- Nb2IrP (P21/m, #11): ML-r2SCAN meta-GGA reflectivity at 633 nm 55.5 %
- TaCoGa5 (P4/mmm, #123): ML-r2SCAN meta-GGA reflectivity at 633 nm 51.0 %
- La2BiTe (R-3m, #166): ML-r2SCAN+rVV10 reflectivity at 633 nm 29.7 %
- HfRhGa (Pnma, #62): ML-r2SCAN meta-GGA reflectivity at 633 nm 50.8 %